Machine-learning estimates, not calculations

[ML-HSE06] α-quartz SiO2 (P3221), substitutional F on the O site paired with Zn substituting for Si at nearest-neighbour distance: binding energy (positive if they attract) (F_O(+1) + Zn_Si(-2) → F_O–Zn_Si(-1)) = 4 eV
[surrogate r2SCAN] wurtzite ZnO, Zn-site Si with an adjacent Zn vacancy [-2]: migration barrier = 1.81 eV
[ML-estimated r2SCAN] monoclinic HfO2, interstitial B carrying total charge -1: migration barrier = 1.66 eV
[ML-predicted r2SCAN] θ-Al2O3, N(i), q = +3: rate-limiting migration barrier = 1.18 eV
[ML-predicted HSE06] β-Ga2O3, substitutional W on the Ga sublattice diffusing with a Ga vacancy, q = 0: rate-limiting migration barrier = 3.05 eV
[ML-predicted HSE06] alpha-quartz GeO2 (P3121), Sr on Ge's site next to interstitial F (remark: shallow levels aren't counted): transition level above valence band (-1/-2) = 3.15 eV
[estimated HSE06] 2H-AlN, first-neighbour pair formed by the Nb_Al substitutional defect and substitutional As on the Al site: binding energy (positive if they attract) (between neutral defects) = 0.94 eV
[ML-HSE06] zinc-blende CdTe, Fe_Cd-P_Te pair (remark: shallow levels aren't counted): location of ε(+1/0) above the valence band edge = 0.13 eV
[ML-HSE06] wurtzite GaN (P63mc), substitutional Ge on the Ga sublattice next to a K interstitial: energy released by the reaction Ge_Ga(+1) + K_i(+1) → Ge_Ga–K_i(+2) = -0.44 eV
[ML-r2SCAN] rutile TiO2, Pt interstitial, q = +4: migration barrier = 1.8 eV
[estimated HSE06] β-Si3N4, Te replacing a N atom beside Nb substituting for Si: association energy for Nb_Si(+1) + Te_N(+1) → Nb_Si–Te_N(+2) = -0.14 eV
[ML-r2SCAN] monoclinic ZrO2, -4 state of Zn_Zr with a neighbouring V_Zr: migration barrier = 2.43 eV